Machine-learning estimates for possibly hypothetical materials (not calculations).

We ran ML-r2SCAN meta-GGA on a-Si–Ta–Pb–O (20 at.% Si, 9 at.% Ta, 4.3 at.% Pb and 66.7 at.% O) (remark: a learned potential made the glass) and found that its total dielectric constant (electronic + ionic) is 8. When orthorhombic ScGe2 (010) on orthorhombic PdF4 (010) is calculated with ML-r2SCAN+rVV10 with HSE06 band edges (remark: this method failed a lab check), the Schottky barrier to the conduction band is 0.8 eV. When vacancy-mediated Ge self-diffusion in triclinic ordered GeTe0.25S0.75 (P-1, No. 2) (ion charge: 2, path: the easiest) is calculated with ML-HSE06 on a learned potential's paths, the barrier height for migration is 0.8 eV. We ran ML-HSE06 with spin-orbit coupling where it matters, over all directions on rhombohedral Ga4ZnSb4S (R3m, No. 160) (carriers: electrons) and found that its conduction-band effective mass is 0.08 m₀. We ran ML-r2SCAN meta-GGA on hexagonal Cs-Sn-Au compound Cs6Sn7Au7 (P6_3/mmc, No. 194) and found that its direction-averaged coefficient of linear thermal expansion (CLTE) at 300 K is 22 ppm/°C. We ran ML-r2SCAN+rVV10 with HSE06 band edges on hexagonal Nb2AlC (0001) on trigonal SrMg2Bi2 (0001) (remark: this method failed a lab check) and found that its Schottky barrier to the conduction band is 0.1 eV. We ran ML-r2SCAN, quasi-harmonic to first order on Mg3Pd3Al2 (P4/mmm) and found that its average linear CTE at 300 K (r2SCAN) is 17 ppm/°C. When monoclinic zirconium hafnium oxide ZrHf2O6 (C2/m, No. 12) is calculated with ML-HSE06 hybrid DFT, the ion-clamped dielectric constant is 4.0. When monoclinic CuBaP2O7 (P2_1/c, No. 14) is calculated with ML-r2SCAN and HSE06, the total (electronic + ionic) dielectric constant is 7. We ran ML-r2SCAN meta-GGA on cubic ordered Cs0.25K0.25Rb0.5TaS3 (Fm-3m, No. 225) and found that its r2SCAN high-frequency relative permittivity is 6.3. We ran ML-r2SCAN+rVV10 on a-AlSnSiTe (atomic ratio Al:Sn:Si:Te = 16:7:14:63) (remark: a learned potential made the glass) and found that its Young modulus is 22 GPa. When monoclinic Cr2Dy2GdRbO11 (C2/c, No. 15) is calculated with ML-r2SCAN and HSE06, the total (electronic + ionic) dielectric constant is 12. We ran ML-r2SCAN with HSE06 band edges on the 6H-SiC (000-1)/WIr3 interface (remark: this method failed a lab check) and found that its Schottky barrier to the conduction band is 0.9 eV. We ran ML-HSE06 hybrid DFT on orthorhombic Sn3Ag6Zr4Ba9S26 (I222, No. 23) and found that its estimated band-gap energy is 2.2 eV. We ran ML-r2SCAN meta-GGA on a (0001)-oriented surface of hexagonal Mn-Al-Zr compound Mn2AlZr (P6_3/mmc, No. 194) and found that its hydrogen adsorption energy calculated with the r²SCAN functional is -1.0 eV. We ran ML-r2SCAN meta-GGA on crystalline TaN on amorphous HfSiO4 with 7 O/nm² between them (remark: a learned potential made the glass; this method failed a lab check) and found that its effective metal work function is 5.8 eV.